Estimates for ideal, clean interfaces

Within ML-r²SCAN+rVV10, P6_3/mmc Pt2Si3(10-10)/Cmcm HfSi2(010) is found to have an ideal work of separation (W_sep) of 3.08 J/m^2.
Within ML-r²SCAN+rVV10, P-3m1 TiTe2(0001) on I41/a CaZnF4(112) (remark: this method failed a lab check: work of separation) is found to have an ideal work of separation (W_sep) of 0.29 J/m^2.
Within ML-r²SCAN+rVV10, R-3c ZnCO3(10-14)/Pnma Ca2Si(001) is found to have an ideal work of separation (W_sep) of 1.5 J/m^2.
Within ML-r²SCAN+rVV10, P-31m Ta2N(0001)/Pbcn W2C(010) is found to have an ideal work of separation (W_sep) of 5.96 J/m^2.
Within ML-r²SCAN+rVV10, P4/mmm MnPd(001) on R-3m RbPrSe2(10-14) (remark: this method failed a lab check: work of separation) is found to have an ideal work of separation (W_sep) of 1.19 J/m^2.
Within ML-r²SCAN+rVV10, P-3m1 Ti2O(0001) on Fm-3m HoTe(100) is found to have an ideal work of separation (W_sep) of 2.31 J/m^2.
Within ML-r²SCAN+rVV10, Im-3m Fe(100)/P-3m1 SrMg2As2(10-11) (remark: this method failed a lab check: work of separation) is found to have an ideal work of separation (W_sep) of 1.25 J/m^2.
Within ML-r²SCAN+rVV10, P-3m1 CaCd2P2(0001)/Fm-3m MnO(100) is found to have an ideal work of separation (W_sep) of 0.83 J/m^2.
Fm-3m Ni(100) on I4/mmm TiAl3(001) was studied in ML-r²SCAN+rVV10, where its ideal work of separation (W_sep) equals 4.89 J/m^2.
Within ML-r²SCAN+rVV10, Cccm SrGa2Te4(010)/P2/c ZnWO4(110) is found to have an ideal work of separation (W_sep) of 0.83 J/m^2.
I4/mcm Zr2Ni(101)/R-3m KLaTe2(0001) was studied in ML-r²SCAN+rVV10 (remark: this method failed a lab check: work of separation), where its ideal work of separation (W_sep) equals 0.45 J/m^2.
P4_2/mnm TaO2(110)/Fm-3m LaMg3(111) was studied in ML-r²SCAN+rVV10, where its ideal work of separation (W_sep) equals 2.08 J/m^2.
P6_3/m Nb3Te4(10-10)/Pna2_1 BeSiN2(100) was studied in ML-r²SCAN+rVV10 (remark: this method failed a lab check: work of separation), where its ideal work of separation (W_sep) equals 1.33 J/m^2.
Fm-3m ScSb(100) on P6/mmm ThNi2(0001) was studied in ML-r²SCAN+rVV10, where its ideal work of separation (W_sep) equals 2.45 J/m^2.
Within ML-r²SCAN+rVV10, P4/mmm CuAu(110)/Fm-3m NdSe(100) is found to have an ideal work of separation (W_sep) of 1.76 J/m^2.
Within ML-r²SCAN+rVV10, I4/mmm TiAl3(101)/I4/mcm Ta2Ni(110) is found to have an ideal work of separation (W_sep) of 4.3 J/m^2.
Within ML-r²SCAN+rVV10, Fddd TiSi2(010) on R-3c TeO3(0001) (remark: this method failed a lab check: work of separation) is found to have an ideal work of separation (W_sep) of 5.51 J/m^2.
Fm-3m Rh(100)/Fd-3m ZnGa2O4(100) was studied in ML-r²SCAN+rVV10 (remark: this method failed a lab check: work of separation), where its ideal work of separation (W_sep) equals 2.25 J/m^2.
Pm-3m LaZn(110) on R-3m HgIn(11-20) was studied in ML-r²SCAN+rVV10, where its ideal work of separation (W_sep) equals 1.91 J/m^2.
Within ML-r²SCAN+rVV10, P6_3/mmc MnAs(10-10)/F-43m CdS(100) (remark: this method failed a lab check: work of separation) is found to have an ideal work of separation (W_sep) of 1.26 J/m^2.
Fd-3m LiZn(111)/P-3m1 Sb2Te(0001) was studied in ML-r²SCAN+rVV10, where its ideal work of separation (W_sep) equals 1.05 J/m^2.
Y(0001) on Mo2C(110) (ζ-Fe2N structure) was studied in ML-r²SCAN+rVV10 (remark: this method has passed no lab check, and failed one on pairs that react), where its separation work equals 3.62 J/m^2.
Within ML-r²SCAN+rVV10, Im-3m Nb(110)/Pnma SrSnO3(001) (remark: this method failed a lab check: work of separation) is found to have an ideal work of separation (W_sep) of 3.89 J/m^2.
Within ML-r²SCAN+rVV10, Fm-3m Co2MnGe(110)/Fm-3m NaI(110) (remark: this method failed a lab check: work of separation) is found to have an ideal work of separation (W_sep) of 0.6 J/m^2.
Within ML-r²SCAN+rVV10, I4/mmm SrGa4(112)/Pm-3m SrTl(100) is found to have an ideal work of separation (W_sep) of 1.3 J/m^2.
Within ML-r²SCAN+rVV10, P2_1/c Ba3As14(010)/Pnma SrSnO3(001) is found to have an ideal work of separation (W_sep) of 0.7 J/m^2.
Within ML-r²SCAN+rVV10, Fm-3m Pt(111)/Pm-3m CsCl(100) (remark: this method failed a lab check: work of separation) is found to have an ideal work of separation (W_sep) of 0.69 J/m^2.
Within ML-r²SCAN+rVV10, I4_1/amd Zr9S2(001)/Fm-3m BaTe(100) (remark: this method failed a lab check: work of separation) is found to have an ideal work of separation (W_sep) of 1.16 J/m^2.
Pm-3m VTc(110)/Fd-3m HfMo2(110) was studied in ML-r²SCAN+rVV10, where its ideal work of separation (W_sep) equals 5.3 J/m^2.
P6_3/mmc Pt2Si3(0001)/Fd-3m ZrMo2(111) was studied in ML-r²SCAN+rVV10, where its ideal work of separation (W_sep) equals 4.36 J/m^2.
P6/mmm SrAg5(0001)/Pm-3m Ti3AlC(111) was studied in ML-r²SCAN+rVV10, where its ideal work of separation (W_sep) equals 2.71 J/m^2.
the Tl(0001)/W2B(101) interface was studied in ML-r²SCAN+rVV10 (remark: this method has passed no lab check, and failed one on pairs that react), where its separation work equals 2.03 J/m^2.